Machine-learning estimates, not calculations

Calculations on a Si–Sc defect pair (SiHf–ScHf) in monoclinic HfO2 with ML-predicted HSE06 yield a binding energy of the complex for neutral defects (energy cost of separating the pair) of 0.68 eV.